Surrogate-model predictions:

ML-DFT-r2SCAN run on TiV2Al (space group F-43m) finished: intraband plasma frequency = 2.81 eV